ML-r²SCAN gives Ba2Hf3TiBe2N8 (Pm, #6) a m_e* along c of 1.0 mₑ.
ML-r2SCAN shifted to the HSE06 gap gives Cs2MoO2Br4 (Cmc2_1, #36) a refractive index n in the crystallographic c direction at λ = 589 nm of 2.0.
ML-r²SCAN gives Ba4InCu2Ag7Sn6 (Pm, #6) a reflectivity at the dip of 38 %.
ML-r2SCANh gives TiSnMoO6 (P1, #1) an estimated E_gap with SO coupling of 1.4 eV.
ML-r2SCAN+rVV10 with HSE06 band edges gives Pm-3n Nb3Te(110) on Fd-3m Gd2Ge2O7(110) (remark: this method failed a lab check; 4f levels left out) a Schottky barrier to the valence band of 3.9 eV.
ML-r2SCAN+rVV10 predicts that Al4GeSb2Te (I-42m, #121) (at 300 K) has a percentage contribution of tunneling to thermal conductivity of 0.
ML-r2SCAN+rVV10 and r2SCAN predicts that lithium indium sulfide (I-42d, #122) has a largest longitudinal open-circuit electric field per unit uniaxial stress of 79 mV m/N.
ML-r2SCAN+rVV10 gives CsTl2AgF4 (Cmcm) a splitting of the top two valence bands of 0.10 eV.